Approximate values from a learned model (not simulated directly):

ML-DFT-r2SCAN gives Tl2SbMo2AsO11 (P-1) an elastic constant (C66) of 18 GPa.
ML-DFT-r2SCAN gives Na5AuP2 (P63/mmc) (at 300 K) a frequency below which heat is carried (90%) of 138 cm-1.
ML-DFT-r2SCAN predicts that Y2O2(SeO3) (P213) has an estimated least direct gap slope with log volume of 0.1 eV.
ML-r2SCAN shifted to the HSE06 gap gives RbSrHfSbO6 (F-43m) a Abbe number of 48.